Surrogate-model predictions

1. θ-aluminum oxide, Pd hopping between interstitial positions, q=+1: ML-predicted HSE06 migration barrier 0.37 eV
2. ZrO2 (P42/nmc), Sn migration by the interstitial mechanism, tetragonal, charge 0: estimated HSE06 migration barrier 1.23 eV